Formula & Symmetry & Theory & Remark & Result \\
\hline
In$_{0.5}$Ga$_{0.5}$As$_{0.9375}$P$_{0.0625}$–In$_{0.125}$Al$_{0.875}$As$_{0.5}$Sb$_{0.5}$ heterointerface on a (001) InP substrate & - & ML-HSE06 + spin-orbit coupling & this method failed a lab check & conduction band offset E$_c$(In$_{0.125}$Al$_{0.875}$As$_{0.5}$Sb$_{0.5}$) − E$_c$(In$_{0.5}$Ga$_{0.5}$As$_{0.9375}$P$_{0.0625}$) 0.90 eV \\
SrAl2Au2O7 & R32 & ML-r2SCAN & - & shear modulus μ 25.5 GPa \\
CoAl(110) in contact with La-ended La$_2$SiO$_5$(010) & - & ML-r2SCAN+rVV10 with HSE06 band edges & - & n-type SBH 2.35 eV \\
crystalline HfAlC2 on amorphous Al2O3 with 7 O/nm² between them & - & ML-r2SCAN & a learned potential made the glass; this method failed a lab check & EWF 4.69 eV \\